Machine-learning estimates for materials that may not exist (not calculations)

| compound | symmetry | case | theory | remark | result |
|---|---|---|---|---|---|
| β-Ga₂O₃/β-Al₀.₅In₀.₅GaO₃ heterojunction (substrate: β-Al₀.₇₅Ga₁.₂₅O₃(010)) | - | - | an ML model of a dielectric-dependent hybrid + spin-orbit coupling | this method failed a lab check | ΔE_v (β-Ga₂O₃ relative to β-Al₀.₅In₀.₅GaO₃) -0.3 eV |
| copper germanate | Cmcm, No. 63 | vanadium incorporated on the Cu sublattice | ML-HSE | further charges may be stable | (0/+1) thermodynamic transition level above the valence band edge 2.5 eV |